Estimates from a network trained on simulations for known or invented materials (not calculations):

Compound, Symmetry, Theory, Result
Mg3ZnSb2N6, "P2_1, no. 4", ML-r²SCAN+rVV10, bulk modulus 133 GPa
Hf6GaTe2Se5, "P1, no. 1", ML-r²SCAN, predicted band gap 0.00 eV